Estimated by a model fitted to DFT

ML-estimated r2SCAN run on GaN, I on interstitial sites carrying total charge -1, wurtzite finished: energy barrier for diffusion (excluding formation) = 1.33 eV
estimated r2SCAN run on β-Si3N4, Zn on interstitial sites, q = +1 finished: kinetic barrier to long-range diffusion = 0.12 eV
surrogate r2SCAN run on zinc-blende ZnS, Si interstitial in charge state +2 finished: rate-limiting migration barrier = 0.91 eV
ML-estimated r2SCAN run on SnO in P4/nmm, W_int [+4], tetragonal finished: migration barrier = 1.15 eV
estimated HSE06 run on Y2O3 in Ia-3, Ge interstitial in the -2 charge state, bixbyite finished: migration enthalpy = 1.37 eV
ML-r2SCAN run on Ga2O3 in C2/m, tellurium hopping via vacancies, β-phase, on O's site, paired with a vacancy of O, charge +2 finished: migration barrier = 2.82 eV
ML-r2SCAN run on Al2O3, +1 state of Pd_i, corundum finished: migration barrier = 1.84 eV
ML-r2SCAN run on Ti in P63/mmc, Li on Ti moving with a neighbouring V_Ti, hcp finished: migration energy = 0.76 eV
estimated HSE06 run on bulk 2H-molybdenum disulfide, migration of the vanadium interstitial, doubly positive finished: migration barrier = 1.43 eV
estimated HSE06 run on Cu2O in Pn-3m, interstitial La diffusion, cuprite, charge +3 finished: migration energy = 0.72 eV
ML-r2SCAN run on fluorite CaF2, substitutional S on the F sublattice diffusing with a F vacancy carrying total charge 0 finished: hopping barrier for long-range diffusion = 1.76 eV
estimated r2SCAN run on rock-salt TiC, Zn_Ti-V_Ti pair finished: migration barrier = 4.83 eV
estimated HSE06 run on hafnon, HfSiO4, Ag_int, q = +2 finished: hopping barrier for long-range diffusion = 0.3 eV
ML-HSE06 run on SiC, Si-site Ba with an adjacent Si vacancy carrying total charge +2, 4H finished: activation energy for migration = 5.53 eV
ML-estimated r2SCAN run on monoclinic ZrO2, +1 state of mobile interstitial Co finished: rate-limiting migration barrier = 2.85 eV
surrogate r2SCAN run on bixbyite In2O3, Bi(i), q = +3 finished: long-range migration barrier = 1.63 eV
ML-predicted r2SCAN run on rhombohedral LaAlO3, diffusing S interstitials in charge state -2 finished: diffusion barrier = 1.3 eV
surrogate r2SCAN run on GaAs in F-43m, Co_int, q = 0, zinc-blende finished: migration barrier = 0.32 eV
ML-estimated r2SCAN run on AlAs, -1 state of Au interstitial, zinc-blende finished: kinetic barrier to long-range diffusion = 0.69 eV
ML-predicted HSE06 run on GeO2 in P3121, Mo interstitial carrying total charge 0, α-quartz finished: migration energy = 1.38 eV
ML-r2SCAN run on ZnO in P63mc, Au migration by the interstitial mechanism, wurtzite, charge -1 finished: kinetic barrier to long-range diffusion = 0.88 eV
ML-predicted r2SCAN run on fcc Au, Sb_Au + V_Au complex finished: migration energy = 0.69 eV
ML-r2SCAN run on YOF in R-3m, interstitial Br diffusion, rhombohedral, charge -1 finished: migration enthalpy = 1.18 eV
surrogate r2SCAN run on MgO, C on interstitial sites with charge -2, rock-salt finished: diffusion barrier = 1.88 eV